## Zn₃InN₃(100) in No. 137
ML-r2SCAN results
Cl adsorption energy (r2SCAN): -1.01 eV

## TiNbSn in I4/mmm, (100) surface
ML-r2SCAN results
H adsorption energy (r2SCAN): -1.25 eV

## Sm₂Y₂SnBaO(100) in No. 12
ML-RPBE results
O adsorption energy (RPBE): -2.89 eV

## CeFeGe₂(101̄) in No. 11
ML-RPBE results
N adsorption energy (RPBE): -0.49 eV

## NaNi₆O₈(111) in No. 225
ML-RPBE results
O adsorption energy (RPBE): 1.81 eV

## ScNiB₂(001) in No. 38
ML-BEEF-vdW, on RPBE's structures results
ΔE_ads of O* (DFT, BEEF-vdW): -2.15 eV

## TaNbCrRu(331) in No. 216
ML-RPBE results
OH adsorption energy using the revised PBE functional of Hammer, Hansen and Nørskov: -1.61 eV

## ZnAl₂Se₄(001) in No. 6
an ML model of the study of adsorption in HSE06 (starting from r2SCAN's structures) results
HSE06-calculated hydrogen adsorption energy ΔE_H: 1.36 eV

## Sr₄Sm₁₂Ru₁₆Sn₂₉Sb₃(001) in No. 35
ML-r2SCAN results
energy of adsorption of CO (r²SCAN meta-GGA): -1.22 eV

## Sc₂PdAl₆(0001) in No. 164
an ML model of the study of adsorption in HSE06+D4 (starting from r2SCAN's structures) results
E_ads of H₂O (HSE06+D4): -0.75 eV

## Nb₅BeSi₂(112) in No. 140
ML-r2SCAN results
H adsorption energy (r2SCAN): -1.28 eV

## ZrMoCrAl₂C₂(0001) in No. 166
ML-RPBE results
N adsorption energy (RPBE): -0.83 eV

## Fe₃PdAl₄(104) in No. 123
an ML model of the study of adsorption in HSE06 (starting from r2SCAN+rVV10's structures) results
HSE06-calculated oxygen adsorption energy ΔE_O: -0.97 eV

## CaCuPt₂O₆(100) in No. 12
ML-RPBE results
H adsorption energy (RPBE): -0.47 eV

## MgAl₂O₄(110) in No. 227
an ML model of the study of adsorption in HSE06+D4 (starting from r2SCAN's structures) results
E_ads of OH (HSE06+D4): 0.71 eV

## Dy₇Mn₈Si₉(100) in No. 62
an ML model of the study of adsorption in HSE06+D4 (starting from r2SCAN+rVV10's structures) results
ΔE_ads of S (HSE06-D4): -3.51 eV